Surrogate-model predictions

Calculations on diffusion of the Zr_Ga-V_Ga complex in zinc-blende gallium(III) antimonide (q=-2) with ML-hybrid DFT (HSE06) yield a migration barrier of 1.98 eV. With surrogate hybrid DFT (HSE06), we obtain for diffusion of the Co_C-V_C complex in 3C-carborundum (q=+3) a migration barrier of 6.46 eV. With surrogate DFT (r2SCAN), we obtain for diffusion of the As_Ta-V_Ta complex in WC-type tantalum(III) nitride a migration barrier of 3.25 eV. With surrogate DFT (r2SCAN), we obtain for diffusion of the Pd_Ir-V_Ir complex in fcc iridium a migration barrier of 2.46 eV. Calculations on Zr hopping between interstitial positions in zinc-blende ZnS (q=+1) with ML-DFT (r2SCAN) yield a migration barrier of 1.24 eV. With estimated hybrid DFT (HSE06), we obtain for Se migration by the vacancy mechanism in GeO2 (P42/mnm) (rutile, on O's site, paired with a vacancy of O, charge 0) a migration barrier of 3.74 eV. With ML-hybrid DFT (HSE06), we obtain for Ar hopping between interstitial positions in wurtzite zinc monoxide (q=0) a migration barrier of 0.78 eV. With ML-estimated DFT (r2SCAN), we obtain for Ag hopping between interstitial positions in tetragonal zirconium oxide (q=+2) a migration barrier of 1.87 eV. With ML-estimated DFT (r2SCAN), we obtain for Nb hopping between interstitial positions in zinc-blende boron monoarsenide (q=0) a migration barrier of 2.81 eV. With surrogate DFT (r2SCAN), we obtain for Mn hopping between interstitial positions in polar orthorhombic hafnium dioxide (q=+2) a migration barrier of 2.76 eV. With ML-estimated DFT (r2SCAN), we obtain for Ni hopping between interstitial positions in diamond-cubic elemental silicon (q=+1) a migration barrier of 0.14 eV. With surrogate hybrid DFT (HSE06), we obtain for B migration by the interstitial mechanism in CdTe (F-43m) (zinc-blende, charge -1) a migration barrier of 0.89 eV.